Predictions of a model fitted to DFT for real and hypothetical materials

[ML-DFT-LDA] Mo4TcSiB2 [I4/mcm, #140]: shear modulus = 143 GPa
[ML-r²SCAN] amorphous In/Si-doped P2O5 (14 cation % In and 5 cation % Si) (remark: a learned potential made the glass): static dielectric constant = 5.68
[ML-r²SCAN] Y2RuZn6 [P-3m1, #164]: energy of formation = -0.31 eV/atom
[ML-r2SCAN+U] Zn2As2O7 [C2/m, #12]: bulk modulus = 126 GPa